# Surrogate-model predictions

NbPdIrCu (F4̄3m, #216); ML-r2SCAN; E_form: -0.30 eV/atom